Estimated by a model fitted to DFT

NbRh₃(100)/Hf₃Te₂(001) stack / ML-estimated r²SCAN+rVV10 / work of separation W_sep 1.9 J/m²
Pa(101)/WSe₂(0001) stack / ML-estimated r²SCAN+rVV10 (remark: this method failed a lab check: work of separation) / work of separation W_sep 1.3 J/m²
NbSe₂(0001)/CuMnAs(100) stack / ML-estimated r²SCAN+rVV10 / work of separation W_sep 1.1 J/m²
LiGa(100)/TiTc(100) stack / ML-estimated r²SCAN+rVV10 / work of separation W_sep 3.7 J/m²
LaTe(100)/PtSe₂(0001) stack / ML-estimated r²SCAN+rVV10 / work of separation W_sep 1.2 J/m²
P-6m2 LiPd(10-10) on P63/mmc Nd(0001) / ML-estimated r²SCAN+rVV10 / work of separation W_sep 2.9 J/m²
Sm₂O₂S(011̄1)/CaGeN₂(001) stack / ML-estimated r²SCAN+rVV10 / work of separation W_sep 1.6 J/m²
Nb₃Pt(100)/YAg(100) stack / ML-estimated r²SCAN+rVV10 / work of separation W_sep 3.5 J/m²
Cs₂ZrCl₆(100)/In₂O₃(100) stack / ML-estimated r²SCAN+rVV10 / work of separation W_sep 0.4 J/m²
Pt(111)/BaO(100) stack / ML-estimated r²SCAN+rVV10 (remark: this method failed a lab check: work of separation) / work of separation W_sep 1.1 J/m²
PdP₂O₆(210)/CaZn₂P₂(101̄1) stack / ML-estimated r²SCAN+rVV10 / work of separation W_sep 1.4 J/m²
VB(010)/NbSe₂(0001) stack / ML-estimated r²SCAN+rVV10 / work of separation W_sep 2.8 J/m²
Au(111) coating on ZrSi₂(001) / ML-estimated r²SCAN+rVV10 (remark: this method has passed no lab check, and failed one on pairs that react) / work of separation W_sep 2.5 J/m²
TaB(001)/Pd₃S(001) stack / ML-estimated r²SCAN+rVV10 / work of separation W_sep 4.4 J/m²
Pd₃S(001)/AuZn(111) stack / ML-estimated r²SCAN+rVV10 / work of separation W_sep 2.7 J/m²
OsSb₂(010)/HfSiO₄(100) stack / ML-estimated r²SCAN+rVV10 / work of separation W_sep 0.6 J/m²
CaTi₂O₄(021)/HfH₂(112) stack / ML-estimated r²SCAN+rVV10 / work of separation W_sep 2.7 J/m²
Co₂MnSi(111)/CuAl(001) stack / ML-estimated r²SCAN+rVV10 / work of separation W_sep 4.1 J/m²
Ni(001) on Ca-ended CaTiO3(010) (orthorhombic perovskite structure) / ML-estimated r²SCAN+rVV10 (remark: this method failed a lab check: a work of adhesion's change between two substrates) / work of separation W_sep 1.4 J/m²
P-3m1 ZrTe2(0001) on F-43m SiC(111)A / ML-estimated r²SCAN+rVV10 (remark: this method failed a lab check: work of separation) / work of separation W_sep 0.7 J/m²
MgTe₂(100)/LaNbO₄(110) stack / ML-estimated r²SCAN+rVV10 / work of separation W_sep 0.4 J/m²
HoS(100)/CdAs₂(100) stack / ML-estimated r²SCAN+rVV10 (remark: this method failed a lab check: work of separation) / work of separation W_sep 1.1 J/m²
Cu3Au(111) on Sr-ended SrVO3(001) (cubic perovskite structure) / ML-estimated r²SCAN+rVV10 (remark: this method has passed no lab check, and failed one on pairs that react) / work of separation W_sep 1.1 J/m²
Au(001) coating on BaSO₄(100) / ML-estimated r²SCAN+rVV10 (remark: this method failed a lab check: a work of adhesion's change between two substrates) / work of separation W_sep 0.4 J/m²